Ta₅Si₃/GaN (0001) Schottky contact / ML-r²SCAN with HSE06 band edges (remark: this method failed a lab check) / n-type SBH 1.0 eV
Ag2GeTe2Se (space group Imm2) / ML-r2SCAN / Drude plasma energy ħΩ_p 1.2 eV